# Approximate values from a learned model for real and hypothetical materials (not simulated directly)

With ML-HSEsol, we obtain for monoclinic magnesium beryllium cadmium telluride (MgBe2Cd2Te5) in P2_1/m a predicted E_gap of 2.4 eV.
With ML-r2SCAN+rVV10, we obtain for the HfO2 (100) (Pca2_1)/HfO2 (110) (Pca2_1) interface (remark: this method failed a lab check) a work of separation W_sep of 3.0 J/m².